# Neural-network predictions for real and hypothetical materials

Crystal & Space group & Theory & Predicted band gap [eV] \\
\hline
Ba$_{2}$Si$_{3}$GeAs$_{4}$ & C2/m, monoclinic & ML-HSE06 hybrid DFT & 1.0 \\
Bi$_{4}$InSr$_{2}$ & Cmmm, orthorhombic & ML-HSE06 hybrid DFT & 0.0 \\
Mo$_{2}$BiO$_{7}$ & P2$_{1}$/m, monoclinic & ML-HSE06 hybrid DFT & 0.1 \\
SrTlTeBr & R3m, rhombohedral & ML-HSE06 hybrid DFT & 2.8 \\
Mg2Ge5Cl2O12 & P-1 & ML-HSE06 hybrid DFT & 4.1 \\
HfHgKLiO$_{4}$ & P$\bar{1}$, triclinic & ML-HSE06 hybrid DFT & 3.9 \\
BaY2F8 & Cm & ML-HSE06 hybrid DFT & 9.5 \\
CuTaSe$_{11}$S$_{3}$ & P$\bar{1}$, triclinic & ML-DD-RSH-CAM with spin-orbit coupling & 1.6 \\
SnAgI$_{3}$ & P4/mbm, tetragonal & ML-HSE06 hybrid DFT & 1.6 \\
K2Se3 & Aea2 & ML-DD-r2SCANH with spin-orbit coupling & 2.0 \\
UCs$_{3}$F$_{8}$ & P6$_{3}$mc, hexagonal & ML-HSE06 hybrid DFT & 3.3 \\
BaSO$_{3}$·5H$_{2}$O & P1, triclinic & ML-HSE06 hybrid DFT & 6.3 \\
KNpO$_{5}$C & P6$_{3}$/mmc, hexagonal & ML-HSE06 hybrid DFT & 4.1 \\
MgBa$_{2}$O$_{3}$ & C2/c, monoclinic & ML-HSE06 hybrid DFT & 5.0 \\
Co$_{3}$Ga$_{3}$BeK$_{2}$O$_{10}$ & C2/m, monoclinic & ML-HSE06 hybrid DFT & 3.6 \\
InCu$_{2}$Ge$_{4}$Au & P$\bar{1}$, triclinic & ML-HSE06 hybrid DFT & 0.0 \\
Ta$_{2}$Ti$_{4}$O$_{13}$ & P2/m, monoclinic & ML-DD-r2SCANH with spin-orbit coupling & 3.8 \\
GaPd$_{5}$S & P4/mmm, tetragonal & ML-HSE06 hybrid DFT & 0.0 \\
SnCu$_{2}$O$_{4}$ & P4$_{1}$22, tetragonal & ML-DD-RSH-CAM with spin-orbit coupling & 4.1 \\
HfZr3Ni4Cl6F18 & C2/c & ML-HSE06 hybrid DFT & 4.9 \\
SrBa$_{4}$H$_{10}$ & R$\bar{3}$m, rhombohedral & ML-HSE06 hybrid DFT & 2.7 \\
Ta2CdGa3F17 & Fm-3m & ML-HSE06 hybrid DFT & 3.5 \\
Ag$_{3}$Mg$_{6}$Sr$_{2}$ & P$\bar{6}$2m, hexagonal & ML-HSE06 hybrid DFT & 0.0 \\
Ba7Ti2Nb4O21 & R-3m & ML-HSE06 hybrid DFT & 4.1 \\
CuSr$_{2}$TlO$_{5}$ & P4/mmm, tetragonal & ML-HSE06 hybrid DFT & 0.1 \\
Sb$_{2}$MoO$_{8}$ & P2$_{1}$/c, monoclinic & ML-evGW0 & 3.5 \\
Ag$_{2}$AsO$_{3}$F & Pnma, orthorhombic & ML-GW (G0W0@r2SCAN) & 2.5 \\
Sr$_{3}$KRbO$_{4}$ & Cm, monoclinic & ML-HSE06 hybrid DFT & 3.4 \\
CeCuAuF6 & No. 2 & ML-HSE06 hybrid DFT & 0.6 \\
SnInRb$_{2}$P$_{3}$ & Ibam, orthorhombic & ML-GW (G0W0@r2SCAN) & 2.2 \\
Lu$_{2}$BaSe$_{4}$ & Cmcm, orthorhombic & ML-DD-r2SCANH with spin-orbit coupling & 2.1 \\
InIBr2 & P-1 & ML-HSE06 hybrid DFT & 3.0 \\